These calculated values have been blurred a little, so none is exact.

The entry for the O–Al complex (O_i–Al_Si) in β-Si3N4 (remark: the host may rearrange around Al_Si–O_i(-3)) records the approximate r²SCAN metastable (2-/3-) level relative to the valence band maximum as 1.5 eV.
Going by approximate r²SCAN, the metastable (-/2-) level relative to the valence band maximum for Sr on Hf's site next to Ti on Hf's site in HfZrO4 (Pc, an ordered alloy) should be 0.72 eV.
For the metastable (2+/+) level relative to the valence band maximum for the P–Li complex (P_N–Li_Ga) in GaN (remark: Li_Ga–P_N(+2) can rearrange into a lower defect; Li_Ga–P_N can rearrange into a lower defect), the approximate r²SCAN value is 0.98 eV.
Here the metastable acceptor ionization energy (0/-) for the H–Na complex (H_i–Na_Mg) in MgO is given by approximate HSE06 as about 5.81 eV.
The approximate HSE06 metastable (3+/2+) level relative to the valence band maximum for the Y–N complex (Y_Hf–N_O) in zircon-type HfSiO4 is about 1.53 eV.
Approximate HSE06 | the vacancy–La complex (V_O–La_Hf) in HfO2 (Pca2_1) | metastable (-/2-) level relative to the valence band maximum | about 5.30 eV
